Approximate values from a learned model for possibly hypothetical materials (not first-principles results)

Q: What does ML-r2SCAN+rVV10 give for a film of LiTa$_3$O$_8$ (110) [C2/c] on CdZnTe$_2$ (100) [P$\bar{4}$m2] [zincblende (110)]?
A: The shortest nearest-neighbour distance across the interface is 2.12 Å.

Q: What does ML-r2SCAN+rVV10 give for a film of bismuth triiodide (0001) [R$\bar{3}$] on barium cerate (010) [Pnma]?
A: The shortest nearest-neighbour distance across the interface is 3.23 Å.

Q: What does ML-r2SCAN+rVV10 give for a film of aluminum (100) [Fm$\bar{3}$m] on rubidium hexachloroplumbate (100) [Fm$\bar{3}$m]?
A: The shortest nearest-neighbour distance across the interface is 2.25 Å.

Q: What does ML-r2SCAN+rVV10 give for a film of hafnium triselenide (001) [P2$_1$/m] on titanium silicon carbide (0001) [P6$_3$/mmc]?
A: The shortest nearest-neighbour distance across the interface is 2.46 Å.